Within ML-r2SCAN+rVV10, 1L-MoS2 supported on WSi2(110) is found to have a work of adhesion W_adh for rigid separation of 0.95 J m⁻².
monolayer Bi2Te3 on Re(0001) was studied in ML-r2SCAN+rVV10, where its work of adhesion W_adh for rigid separation equals 1.71 J m⁻².
Within ML-r2SCAN+rVV10, 1L-HfS2 supported on Mg(0001) is found to have a work of adhesion W_adh for rigid separation of 0.72 J m⁻².
1L-WS2 supported on VN(100) was studied in ML-r2SCAN+rVV10, where its work of adhesion W_adh for rigid separation equals 0.57 J m⁻².
monolayer WS2 on TiN(100) was studied in ML-r2SCAN+rVV10, where its work of adhesion W_adh for rigid separation equals 0.66 J m⁻².
Within ML-r2SCAN+rVV10, 1L-MoS2 supported on AuIn2(111) is found to have a work of adhesion W_adh for rigid separation of 0.47 J m⁻².
Within ML-r2SCAN+rVV10, 1L-h-BN supported on Ru(0001) is found to have a work of adhesion W_adh for rigid separation of 0.46 J m⁻².
monolayer ZrSe3 on NbSe2 was studied in ML-r2SCAN+rVV10, where its work of adhesion W_adh for rigid separation equals 0.30 J m⁻².